Estimates, from a fitted model

# ML-estimated band gap [eV]; ML-estimated dielectric constant; ML-estimated characteristic Debye temperature [K]
SbGa2S6Hg7Cl11 | 2.84, 13.4, 140
HfLiF5 | 9.71, 6.9, 330
SnB1.92Fe0.08O3F2 | 4.14, 10.7, 450
Ba2MnO2I2 | 3.41, 10.4, 170
As2BaSn | 0.67, 17.7, 210
CsCa2I3O10 | 4.21, 7.9, 240
NiSbO2Br | 2.42, 10.8, 230
Cu3NbS3.35Se0.65 | 2.44, 6.4, 290
Mo0.08Pd0.92S2 | 1.04, 13.4, 230
Gd2GaSbS7 | 2.22, 17.8, 260
Ag2Cs2Se4Ti (P42/mcm) | 2.01, 9.2, 160
BiClMnO2 | 2.55, 22.0, 250
Rb2Ru3Te3O16 | 1.27, 12.6, 340
NaTbSe2 | 2.96, 12.7, 250
Zn0.95Be0.05Te | 2.40, 10.1, 230
Ba2YCu2Se5 (C2/m) | 1.53, 15.8, 220
KTm(SeO3)2 | 4.89, 8.5, 260
As0.18P0.82 (Cmce) | 0.17, 13.3, 280
Rb4BeAs2 | 1.46, 8.8, 150
TlIn0.4Be0.6Te2.04 | 0.91, 22.7, 140
Hg(AuS)2 | 1.89, 11.8, 110
CaCoTe2 | 0.52, 19.1, 200
Te0.4S0.6 | 1.69, 16.7, 170
Cs2AgBiF6 | 3.58, 12.5, 200